Estimates, from a fitted model

# ML-estimated band gap [eV]; ML-estimated thermal conductivity [W/(m K)]; ML-estimated Debye temperature θ_D [K]; ML-estimated formation enthalpy [eV/atom]
Cs2NaScBr6 = 4.31 0.62 158 -2.1
La2Ge2S7 = 2.71 1.13 266 -1.4
Ce(AlS2)3 = 2.39 1.39 335 -1.7
LiIn2AsSe2 = 1.58 3.37 225 -0.73
Ca4Ru3O10 = 0.47 3.56 469 -2.2
Ba2As0.81Bi1.19Se5 = 1.09 0.468 188 -1.2
Ba2AgGe3 = 0.33 1.09 234 -0.60
Ba2Sc0.3Y0.7InTe5 = 1.26 0.60 176 -1.4